Estimates for ideal, clean interfaces

We ran estimated r2SCAN+rVV10 on a HoTl(100)/Co2FeAl(100) junction and found that its work per unit area to separate the interface into two free surfaces is 3.8 J m-2.

We ran estimated r2SCAN+rVV10 on Pm-3m FeNi3(100) on Fm-3m MnSe(100) (remark: this method failed a lab check: work of separation) and found that its work per unit area to separate the interface into two free surfaces is 1.94 J m-2.

When P2/c ScTaO4(010) on R-3c LaAlO3(0001) is calculated with estimated r2SCAN+rVV10, the work per unit area to separate the interface into two free surfaces is 1.72 J m-2.

We ran estimated r2SCAN+rVV10 on an YGe(001)/TaSi2(0001) junction and found that its work per unit area to separate the interface into two free surfaces is 2.55 J m-2.

We ran estimated r2SCAN+rVV10 on Ni(001)/quartz-type GeO2(0001) (remark: this method failed a lab check: a work of adhesion's change between two substrates) and found that its reversible work per unit area to separate the interface into two free surfaces is 0.63 J m-2.

When P-3m1 NiTe2(0001) on P63/mmc Na3As(10-10) is calculated with estimated r2SCAN+rVV10 (remark: this method failed a lab check: work of separation), the work per unit area to separate the interface into two free surfaces is 0.5 J m-2.

We ran estimated r2SCAN+rVV10 on a Ta(110)/δ-NbN(100) junction and found that its work per unit area to separate the interface into two free surfaces is 3.33 J m-2.

When a BaNbO3(100)/ScNi2(111) junction is calculated with estimated r2SCAN+rVV10, the work per unit area to separate the interface into two free surfaces is 2.61 J m-2.

When Fm-3m HgF2(110) on Fm-3m PbSe(110) is calculated with estimated r2SCAN+rVV10, the work per unit area to separate the interface into two free surfaces is 0.96 J m-2.

When a TiAlN2(001) [rock salt (100)]/BaZrN2(001) junction is calculated with estimated r2SCAN+rVV10 (remark: this method failed a lab check: work of separation), the work per unit area to separate the interface into two free surfaces is 1.6 J m-2.

We ran estimated r2SCAN+rVV10 on a TaN(10-10) (P-6m2)/rhombohedral InSe(0001) junction (remark: this method failed a lab check: work of separation) and found that its work per unit area to separate the interface into two free surfaces is 0.32 J m-2.

We ran estimated r2SCAN+rVV10 on a Cr(111)/Sb2Te(0001) junction and found that its work per unit area to separate the interface into two free surfaces is 2.44 J m-2.